According to ML-r2SCAN, Rh$_6$Cu$_2$Si (P$\bar{6}$2m, #189) has an interband part of Im ε(ω) at a photon energy of 1 eV of 69. According to ML-r2SCAN, Sc$_6$Cr$_3$SnSb$_3$Te$_3$ (C2/m, #12) has an interband part of Im ε(ω) at a photon energy of 1 eV of 14.1. According to ML-r²SCAN+rVV10, BaSn2As2 (P-3m1) has an interband part of Im ε(ω) at a photon energy of 1 eV of 3.92. At the ML-r2SCAN level, Y$_5$Mo$_4$Ir (P4/mmm, #123) shows an interband part of Im ε(ω) at a photon energy of 1 eV of 35.3. According to ML-r2SCAN, Sc$_2$NiGa (Fm$\bar{3}$m, #225) has an interband part of Im ε(ω) at a photon energy of 1 eV of 13.7. According to ML-r²SCAN+rVV10, BiGe$_3$Te$_6$ (P2$_1$/m, #11) has an interband part of Im ε(ω) at a photon energy of 1 eV of 15.4. At the ML-r2SCAN level, Ag$_6$InSb (Pmm2, #25) shows an interband part of Im ε(ω) at a photon energy of 1 eV of 37.8. According to ML-r2SCAN, Y10ZnInGa4 (Pbcn) has an interband part of Im ε(ω) at a photon energy of 1 eV of 38.8. At the ML-r2SCAN level, Ba$_2$IrAuSc$_4$ (Amm2, #38) shows an interband part of Im ε(ω) at a photon energy of 1 eV of 28.9. According to ML-r²SCAN+rVV10, CaZnBi$_2$ (I4/mmm, #139) has an interband part of Im ε(ω) at a photon energy of 1 eV of 7.6. At the ML-r2SCAN level, La$_7$Mg$_8$Ga$_8$CoSi$_{16}$ (P3m1, #156) shows an interband part of Im ε(ω) at a photon energy of 1 eV of 21.9. According to ML-r2SCAN, Sr$_{14}$Co$_2$Ge$_{31}$Pt$_7$Rh$_3$ (R$\bar{3}$m, #166) has an interband part of Im ε(ω) at a photon energy of 1 eV of 27.2. At the ML-r2SCAN level, SrIr2Ag (P4/mmm) shows an interband part of Im ε(ω) at a photon energy of 1 eV of 23.6. At the ML-r²SCAN+rVV10 level, Y$_2$V$_2$Te$_4$AsAu$_5$ (P$\bar{4}$, #81) shows an interband part of Im ε(ω) at a photon energy of 1 eV of 8.8. According to ML-r2SCAN, Li$_2$LaMn$_9$Zn$_2$Pd (Pm$\bar{3}$m, #221) has an interband part of Im ε(ω) at a photon energy of 1 eV of 35.7. At the ML-r2SCAN level, CoPuS2 (R-3m) shows an interband part of Im ε(ω) at a photon energy of 1 eV of 12.6.